# ML estimates for materials that may not exist

Formula, Theory, Remark, W_sep [J m-2]
Pm-3m CoAl(110) on Pna21 ZnSiN2(010), ML-r2SCAN+rVV10, this method failed a lab check, 2.2